Estimated by a model fitted to DFT

We ran ML-estimated r²SCAN+rVV10 on Pnma NiGe(001) on Fm-3m Rb2TeCl6(100) (remark: this method failed a lab check: work of separation) and found that its work of interfacial separation is 0.28 J/m2.
We ran ML-estimated r²SCAN+rVV10 on YMg(110) on a potassium fluoride (100) substrate (remark: this method failed a lab check: work of separation) and found that its work of interfacial separation is 0.49 J/m2.
When scandium monogermanide (111) on a HfRu(110) substrate is calculated with ML-estimated r²SCAN+rVV10, the work of interfacial separation is 3.25 J/m2.
When P42/mnm TaO2(101) on P-62m Pd2Si(11-21) is calculated with ML-estimated r²SCAN+rVV10, the work of interfacial separation is 2.34 J/m2.